# Learned estimates of DFT results for possibly hypothetical materials (not simulated directly)

With ML-r²SCAN, quasi-harmonic to first order, we obtain for La2Zr4SbN4 in Pmn21 a mean linear thermal expansion at 300 K by r2SCAN of 7.3 10⁻⁶/K. Calculations on the Ca-La-Ni compound Ca4LaNi5 in I4/mmm, no. 139 with ML-r²SCAN+rVV10, quasi-harmonic to first order yield a mean linear thermal expansion at 300 K by r2SCAN of 15.3 10⁻⁶/K. Calculations on Sr5Al3 in P21 with ML-r²SCAN+rVV10, quasi-harmonic to first order yield a mean linear thermal expansion at 300 K by r2SCAN of 16.8 10⁻⁶/K. With ML-r2SCAN, we obtain for MgSbW2N2 in P-4m2 a mean linear thermal expansion at 300 K of 7.0 ppm/K. Calculations on GeC in F-43m, no. 216 with ML-r²SCAN, quasi-harmonic to first order yield a mean linear thermal expansion at 300 K by r2SCAN of 3.2 10⁻⁶/K. Calculations on the cesium ytterbium oxide CsYbO3 in Pm-3m, no. 221 with ML-r²SCAN, quasi-harmonic to first order yield a mean linear thermal expansion at 300 K by r2SCAN of 14.4 10⁻⁶/K. Calculations on the Ca-Sc-Ni compound CaSc2Ni in P4/nmm, no. 129 with ML-r²SCAN, quasi-harmonic to first order yield a mean linear thermal expansion at 300 K by r2SCAN of 13.7 10⁻⁶/K. Calculations on ZrI3Ge2 in C2/m, no. 12 with ML-r²SCAN, quasi-harmonic to first order yield a mean linear thermal expansion at 300 K by r2SCAN of 20.5 10⁻⁶/K. Calculations on La2CoNiC in P4/mmm with ML-r²SCAN, quasi-harmonic to first order yield a mean linear thermal expansion at 300 K by r2SCAN of 8.2 10⁻⁶/K. Calculations on the thallium aluminum telluride TlAlTe2 in I-42d, no. 122 with ML-r2SCAN yield a mean linear thermal expansion at 300 K of 15.1 ppm/K. Calculations on In2GaSn2 in C2/m with ML-r²SCAN, quasi-harmonic to first order yield a mean linear thermal expansion at 300 K by r2SCAN of 21.7 10⁻⁶/K. With ML-r²SCAN, quasi-harmonic to first order, we obtain for the cobalt ruthenium silicide CoRuSi in Pnma, no. 62 a mean linear thermal expansion at 300 K by r2SCAN of 9.1 10⁻⁶/K. Calculations on the manganese plutonium oxide MnPuO4 in Pmn21, no. 31 with ML-r²SCAN, quasi-harmonic to first order yield a mean linear thermal expansion at 300 K by r2SCAN of 6.3 10⁻⁶/K. Calculations on the Ba-Sr-Ir compound BaSrIr in P63cm, no. 185 with ML-r²SCAN+rVV10, quasi-harmonic to first order yield a mean linear thermal expansion at 300 K by r2SCAN of 14.3 10⁻⁶/K. With ML-r²SCAN, quasi-harmonic to first order, we obtain for Pd7ZrW4Sb16 in P-1 a mean linear thermal expansion at 300 K by r2SCAN of 9.3 10⁻⁶/K. Calculations on Ag2ZnO2 in C2/c with ML-r²SCAN, quasi-harmonic to first order yield a mean linear thermal expansion at 300 K by r2SCAN of 7.0 10⁻⁶/K.